Neural-network predictions for known or invented materials.

| Crystal | Theory | Remark | W_sep [J/m^2] |
|---|---|---|---|
| cubic PrMg2(100)/tetragonal PtS(101) | ML-r2SCAN+rVV10 | this method failed a lab check | 2.76 |
| hexagonal SrPd5(0001)/orthorhombic MgSiN2(100) | ML-r2SCAN+rVV10 | this method failed a lab check | 2.22 |
| P-4m2 InGaAs2(001) [zincblende (100)] on Pm-3m KCdF3(100) | ML-r2SCAN+rVV10 | this method failed a lab check | 1.09 |
| cubic HoTe(100)/rhombohedral KPrO2(10-14) | ML-r2SCAN+rVV10 | this method failed a lab check | 0.67 |
| cubic NdTe(100)/trigonal CaMg2Sb2(0001) | ML-r2SCAN+rVV10 | this method failed a lab check | 0.74 |
| C2/c Cu6Sn5(100) on R-3m BaNiF6(10-10) | ML-r2SCAN+rVV10 | this method failed a lab check | 1.54 |
| cubic RbF(100)/cubic SrS(100) | ML-r2SCAN+rVV10 | this method failed a lab check | 0.43 |
| orthorhombic GeSe(001)/hexagonal AlN(10-10) | ML-r2SCAN+rVV10 | this method failed a lab check | 1.10 |
| Fm-3m ScSb(100) on Pnma GdGaO3(001) | ML-r2SCAN+rVV10 | this method failed a lab check | 1.32 |
| monoclinic Ni5Ge3(001)/monoclinic InTaO4(010) | ML-r2SCAN+rVV10 | this method failed a lab check | 1.57 |
| Immm CsS(011) on Fm-3m CaF2(111) | ML-r2SCAN+rVV10 | this method failed a lab check | 0.18 |
| tetragonal MgSb2O6(100)/orthorhombic NiGe(011), fit 2 | ML-r2SCAN+rVV10 | this method failed a lab check | 1.53 |
| I-4 Ni3P(110) on Fm-3m KF(100) | ML-r2SCAN+rVV10 | this method failed a lab check | 0.43 |
| tetragonal CaHBr(001)/rhombohedral LaCuO2(01-12) | ML-r2SCAN+rVV10 | this method failed a lab check | 0.32 |
| orthorhombic Ag3AsS4(010)/hexagonal MoSe2(0001) | ML-r2SCAN+rVV10 | this method failed a lab check | 0.30 |
| trigonal CaSb2O6(11-20)/hexagonal CdS(11-20) | ML-r2SCAN+rVV10 | this method failed a lab check | 0.84 |
| Fm-3m Mg2Ge(110) on I4/mcm Zr2Ni(110) | ML-r2SCAN+rVV10 | this method failed a lab check | 2.56 |
| orthorhombic Cu3Sn(100)/orthorhombic YCrO3(110) | ML-r2SCAN+rVV10 | this method failed a lab check | 1.25 |
| P-3m1 MgCl2(0001) on Cmc21 Si2N2O(110) | ML-r2SCAN+rVV10 | this method failed a lab check | 0.25 |
| tetragonal Sr3Ti2O7(001)/cubic PbS(100) | ML-r2SCAN+rVV10 | this method failed a lab check | 0.70 |
| Pnma Sb2Se3(100) on Pm-3m AuZn(100), fit 2 | ML-r2SCAN+rVV10 | this method failed a lab check | 0.97 |
| cubic KI(100)/tetragonal BaTiO3(100) | ML-r2SCAN+rVV10 | this method failed a lab check | 0.47 |
| cubic Li3Sb(110)/orthorhombic FeAs2(010) | ML-r2SCAN+rVV10 | this method failed a lab check | 1.20 |
| tetragonal LaCuOS(001)/tetragonal Cu2WS4(001) | ML-r2SCAN+rVV10 | this method failed a lab check | 0.69 |